Estimated by a model fitted to DFT

{"formula": "zinc-blende SiC", "case": "F_i-Va_C", "xc": "surrogate HSE06", "pairing energy for Va_C^{••} + F_i′ -> (Va_C-F_i)^{•} (energy released on pairing) [eV]": 2.59}